A fitted model's guesses for real and hypothetical materials.

Calculations on Lu2O2CN2 (space group P-3m1) with ML-DFT (r2SCAN) yield an effective mass of a hole (m*_h) of 2.68 m_0.

Calculations on NaCa2IBr2ClF (space group P21/m) with ML-r2SCAN+rVV10 yield a bulk modulus B_0 of 18.9 GPa.

Calculations on amorphous Si27Te54Se19 with ML-r2SCAN+rVV10 (remark: a learned potential made the glass) yield a mass per unit volume of 4.31 g/cm³.

With ML-r2SCAN+rVV10 with HSE06 band edges, we obtain for Al(111) [Fm-3m]/ErNiSb(110) [F-43m] (remark: this method failed a lab check; 4f levels left out) a barrier height Φ_Bn of 0.12 eV.

With ML-r2SCAN with HSE06 band edges, we obtain for F incorporated on the Sn sublattice in tin dioxide (space group Pbcn) (remark: further charges may be stable) a charge-state transition level (1+/0) referenced to the VBM of 1.64 eV.

With ML-r2SCAN, averaged at 300 K, over all directions, we obtain for HoNaP2O7 (space group P21/c) an avg. m_h* of 8.2 m_0.

With ML-DFT (r2SCAN), we obtain for the (112) surface of MoY3 (space group Immm) an E_surf of 1.07 J/m².

With ML-r2SCAN+rVV10, we obtain for spinel Sc2MgTe4 (210) (from the bulk band edges) a VBM depth below vacuum of 5.49 eV.

Calculations on magnesium chloride (space group P213) with ML-PBE0 yield a ΔE_f of -2.01 eV/atom.

Calculations on AlV9 (space group P-1) with ML-DFT (r2SCAN) yield a ΔE_f of -0.05 eV/atom.

Calculations on a dilute Al solute in Ru (space group P63/mmc) with ML-DFT (r2SCAN) yield an enthalpy of solution from the pure element of -0.64 eV.

With ML-HSE06+SOC, we obtain for the In0.4375Ga0.5625As0.9375Sb0.0625–In0.5Al0.375Ga0.125As heterointerface on a (001) GaAs substrate (remark: this method failed a lab check) a conduction band offset ΔE_c (positive if lower in In0.4375Ga0.5625As0.9375Sb0.0625) of 0.34 eV.

With ML-r2SCAN+rVV10, we obtain for corundum-type In2O3(11−20) with a Pb(001) overlayer (remark: this method failed a lab check) an interfacial work of separation of 0.79 J/m².

With ML-DFT (r2SCAN), we obtain for a NbTc/a-ZrO2 gate stack (remark: a learned potential made the glass) a rigid work of separation of 3.13 J/m².

With ML-DFT (r2SCAN), we obtain for a dilute Ni solute in Ir (space group Fm-3m) an enthalpy of solution from the pure element of 0.22 eV.

With ML-DFT (PBEsol), we obtain for the (021) surface of ScRu6Ga5 (space group Cmmm) an E_surf of 2.19 J/m².

With ML-r2SCAN+rVV10, we obtain for CuAg4I5 (space group P-1) an effective mass of a hole (m*_h) of 1.26 m_0.

With ML-r2SCAN on a learned potential's paths, we obtain for vacancy-mediated Ba self-diffusion in barium diboride (space group C2/c) (ion charge: 2, path: the easiest) a migration energy barrier of 0.65 eV.

Calculations on F-43m SiGe(110) on C2/m As2Te3(201) with ML-r2SCAN+rVV10 (remark: this method failed a lab check) yield an interfacial work of separation of 0.86 J/m².

With ML-DFT (r2SCAN), we obtain for amorphous Nb50Ti27Ba14Ta9 oxide (remark: a learned potential made the glass) a static dielectric constant ε_0 of 23.4.

With ML-r2SCAN+rVV10, we obtain for GeO2(101) [P42/mnm]/MoSi2(101) [I4/mmm] (remark: this method failed a lab check) an interfacial work of separation of 2.22 J/m².

Calculations on W4GaMnS12 (space group P1) with ML-r2SCAN+rVV10 yield a shear modulus of 28.5 GPa.

Calculations on strontium hexafluorosilicate (space group C2/c) with ML-DFT (r2SCAN) (remark: without LO-TO splitting) yield a highest Γ-point phonon frequency of 779 cm⁻¹.

Calculations on AlAuS2 (space group I-42d) with ML-DFT (r2SCAN) yield a ΔE_f of -0.72 eV/atom.

Calculations on Ir3Re3Ce8 (space group I-42m) with ML-DFT (r2SCAN) yield a ΔE_f of -0.36 eV/atom.

Calculations on YLuO3 (space group C2) with ML-DFT (r2SCAN) yield a shear modulus of 70 GPa.

Calculations on a neutral Co vacancy in CoTi4Te8 (space group C2/m) (Co-rich) with ML-DFT (r2SCAN) yield a formation energy E_f of 0.10 eV.

With ML-DFT (r2SCAN), we obtain for BeB2SiN4 (110) (space group Pmn21) a VBM depth below vacuum of 6.33 eV.

With ML-DFT (r2SCAN), we obtain for ZnNdCsTe3 (021) (space group Cmcm) (remark: 4f levels left out) a VBM depth below vacuum of 4.74 eV.

With ML-r2SCAN+rVV10, we obtain for barium iodide (110) (space group C2/m) (from the bulk band edges) a VBM depth below vacuum of 6.56 eV.

With ML-r2SCAN, with HSE06's ε∞, we obtain for Zn2Cd4Fe2CoBr3O9 (space group P-1) a static dielectric constant κ of 10.8.

Calculations on Hg3BeS4 (space group P-43m) with ML-r2SCAN+rVV10 yield an average LTC at room temperature excluding isotope scattering, from r2SCAN Boltzmann transport calculations of 0.67 W/mK.